# Learned estimates of DFT results for possibly hypothetical materials

[ML-r2SCAN+rVV10] amorphous Ge55Al41Bi4 oxide (remark: a learned potential made the glass): formation energy = -2.3 eV/atom
[ML-r2SCAN] (100) Cu₃Si₁₂Ni₉Te₂Pd₂ surface (space group C2/m, no. 12): work function = 4.8 eV
[ML-r2SCAN+U+rVV10 and HSE06] GeH₄FePO₄·H₂O (space group Pc, no. 7): electronic permittivity = 3.0
[ML-r2SCAN] amorphous Fe87Ge13 oxide (remark: a learned potential made the glass): static dielectric constant = 14
[ML-r2SCAN+rVV10] Cs₉Ba₆Pa₃Ga₄Te₂₄ (space group C2/m, no. 12): hole mass = 2.7 m_e
[ML-r2SCANh] Sr₁₆Ge₁₆O₄₇S (space group I4/mmm, no. 139): electronic permittivity = 4.1
[ML-r2SCAN+rVV10 with HSE06 band edges] ML Bi₂Se₃/W (111) interface (remark: this method failed a lab check): electron barrier = -0.5 eV
[ML-r2SCAN] Mn (space group P4132), dilute Cu solute: heat of solution from its element = 0.0 eV